formula, symmetry, method, bulk modulus [GPa]
Mg4MnN4, No. 62, ML-DFT (r2SCAN), 120
ZnBeS2, No. 33, ML-r²SCAN+rVV10, 90
SrMg3Zn2, No. 191, ML-DFT (r2SCAN), 39.3
RhPd3Ge2, No. 224, ML-DFT (r2SCAN), 177